Learned estimates of DFT results for known or invented materials

ML-r2SCAN+rVV10 with HSE06 band edges run on copper manganese gallium sulfide (CuMnGaS3) (I4/mmm), antimony on the sulfur site (SbS) (remark: further charges may be stable) finished: (0/-) defect level above the top of the valence band = 0.5 eV